compound, space group, system, method, remark, result
Pm-3m ZrRu(110) on Fm-3m NaI(100), -, -, ML-r²SCAN+rVV10 with HSE06 band edges, this method failed a lab check, electron Schottky barrier 0.93 eV
Ca11InSb9, R3c, -, ML-r²SCAN+rVV10, -, hole effective mass 0.56 mₑ
melt-quenched amorphous P0.11Te0.29Se0.6, -, -, ML-r²SCAN+rVV10, a learned potential made the glass, ρ 4.61 g/cm3
rhombohedral SrLaSbTe, R3m, Sn dopant on a La site, ML-HSE06, further charges may be stable, (0/−1) thermodynamic transition level above the valence band edge 0.63 eV